A fitted model's guesses for real and hypothetical materials (not calculations)

- BeMoN2 (space group I-42d): ML-G0W0 with spin-orbit coupling estimated band gap 0.8 eV
- HfSi7Ag8O20 (space group #15): ML-DFT-HSE06 estimated band gap 2.9 eV
- Au8Cu8Zn8Sn7NbSe32 (space group #82): ML-DFT-HSE06 estimated band gap 0.1 eV
- Al3In2GaS9 (space group P3c1): ML-DFT-HSE06 estimated band gap 2.3 eV